At the ML-r²SCAN level, the (110) surface of TeO3 (space group C2/c) shows an ionization potential of 8.57 eV.
According to ML-r2SCAN+rVV10 with HSE06 band edges, single-layer GeSe contacted by Ru (10$\bar{1}$1) (remark: this method failed a lab check) has an electron barrier of 0.75 eV.
According to ML-r²SCAN, ReB$_{2}$ on AlN (000$\bar{1}$) has an interface energy of 3.44 J/m².
According to ML-r2SCAN+rVV10, the δ-NbN (100)/MgCN$_{2}$ (01$\bar{1}$2) interface (remark: this method failed a lab check) has a work of separation of 0.82 J/m².
According to ML-r2SCAN+rVV10 with HSE06 band edges, a H interstitial defect (H$_{i}$) in CsSnTe$_{2}$ (space group P$\bar{1}$, No. 2) (at the allowed chemical potentials that minimize its formation energy) (remark: further charges may be stable) has a formation energy with Fermi level in mid gap of 1.39 eV.
At the ML-r2SCAN+rVV10 level, P63mc InN(11-20) on P42/mnm GeO2(100) (remark: this method failed a lab check) shows a work of separation of 0.92 J/m².
According to ML-HSE06, BaRaSi$_{2}$N$_{4}$ (space group Cc, No. 9) has an estimated band gap of 3.33 eV.
At the ML-r²SCAN level, amorphous Mg41Al33Si14Ti12 oxide (remark: a learned potential made the glass) shows a formation energy of -3.02 eV/atom.
At the ML-r²SCAN level, Ba2ScTeO6 (space group Fm-3m) shows an energy of formation of -2.70 eV per atom.
At the ML-r²SCAN level, a PtV/a-Al$_{2}$O$_{3}$ stack, with 2 O/nm² at the interface (remark: a learned potential made the glass; this method failed a lab check) shows an effective work function of 4.64 eV.
At the ML-HSE06 on a learned potential's paths level, O migration by the interstitial mechanism in LaFeO3 (space group Pnma) (charge: -2, path: the easiest) shows a migration barrier of 0.75 eV.
At the ML-r²SCAN level, the (010) surface plane of BaTiZn2I4O15 (space group No. 1) shows a surface energy of 0.49 J/m².
According to an ML model of a learned potential, non-crystalline Ga$_{58}$Ge$_{22}$Sb$_{20}$ has a density of 5.06 g/cm³.
According to ML-HSE06+SOC, In$_{0.5}$Al$_{0.0625}$Ga$_{0.4375}$As/In$_{x}$Al$_{1-x}$As (x = 0.0625) grown on In$_{0.1875}$Al$_{0.8125}$Sb(001) (remark: this method failed a lab check) has an electron barrier from the first layer into the second of 0.67 eV.
According to ML-r²SCAN, MgIr2 on diamond(110) has an interface energy of 4.22 J/m².
According to ML-r²SCAN, Zn$_{2}$Ag$_{2}$O$_{3}$ (space group C2/c, No. 15) has an energy of formation of -0.92 eV per atom.
At the ML-r²SCAN level, Sc3Pd12Ga (space group Fm-3c) shows an estimated band gap of 0.00 eV.
At the ML-HSE06 level, non-crystalline As$_{53}$Ge$_{32}$S$_{15}$ (remark: a learned potential made the glass) shows an estimated gap without tail states of 1.61 eV.
At the ML-r²SCAN level, TiCd$_{8}$Pb$_{3}$O$_{16}$ (space group Cmcm, No. 63) shows a mean electron mass of 0.213 electron masses.
At the ML-r2SCAN+rVV10 level, K2PtCl6(111) on top of Pt6Si5(001) (remark: this method failed a lab check) shows a work of separation of 0.91 J/m².
According to ML-r2SCAN+rVV10, Al(111) on WO2(111) (tugarinovite structure) (remark: this method failed a lab check) has a work of separation of 1.68 J/m².
At the ML model of the study of adsorption in HSE06+D4 (starting from r2SCAN's structures) level, the (001) surface of BaPtIn4 (space group I-42m) shows an adsorption energy of CO by HSE06+D4 of -0.84 eV.
According to ML-r²SCAN, Cu$_{5}$Mg$_{3}$F$_{12}$ (space group P$\bar{6}$2m, No. 189) (remark: without LO-TO splitting) has a top optical phonon of 521 cm⁻¹.
At the ML-r2SCAN+rVV10 level, amorphous Ge67Ga20In13 oxide (remark: a learned potential made the glass) shows a density of 4.53 g/cm³.